{"formula": "orthorhombic O9 P2 Pb4", "sg": "Pmc2_1", "xc": "ML-DFT-r2SCAN", "electronic permittivity by r2SCAN": 4.0}
{"formula": "orthorhombic strontium copper sulfide SrCu2S2", "sg": "Fddd", "xc": "ML-DFT-r2SCAN", "electron effective mass [m_e]": 0.26}